Machine-learning estimates, not calculations

1. 4H-carborundum (P63mc), (As_C + v_Si) complex: surrogate HSE06 hybrid DFT (remark: shallow levels aren't counted) transition level above valence band (-2/-3) 2.96 eV
2. aluminium nitride (AlN), Ta on the Al site paired with an interstitial vanadium atom: ML-estimated HSE06 hybrid DFT (remark: shallow levels aren't counted) transition level above valence band (0/-1) 4.91 eV
3. orthorhombic hafnium(IV) oxide (HfO2) (Pca21), (F_O + Re_Hf) complex: surrogate HSE06 hybrid DFT binding energy (positive if they attract) (Fermi level at the host's own trapped hole's level) -0.6 eV
4. monoclinic zirconium(IV) oxide, (Sn_Zr + Zn_Zr) complex: surrogate HSE06 hybrid DFT binding energy (positive if they attract) (Sn_Zr(0) + Zn_Zr(+1) → Sn_Zr–Zn_Zr(+1)) 0.33 eV
5. elemental silicon (Si), Te substitutional paired with an interstitial vanadium atom: surrogate HSE06 hybrid DFT binding energy (positive if they attract) (Te_Si(0) + vanadium_i(0) → Te_Si–vanadium_i(0)) 0.98 eV
6. gallium monoarsenide (GaAs), (As_Ga + Cd_Ga) complex: estimated HSE06 hybrid DFT binding energy (positive if they attract) (As_Ga(0) + Cd_Ga(-1) → As_Ga–Cd_Ga(-1)) 0.1 eV
7. monoclinic gallium sesquioxide (Ga2O3) (C2/m), Mn_i migration, β-phase, neutral: ML-estimated r2SCAN meta-GGA migration barrier 0.07 eV
8. 2H-tungsten(IV) sulfide, (As_S + Nb_W) complex: ML-predicted HSE06 hybrid DFT binding energy (positive if they attract) (As_S(0) + Nb_W(-1) + h⁺ → As_S–Nb_W(0)) 0.26 eV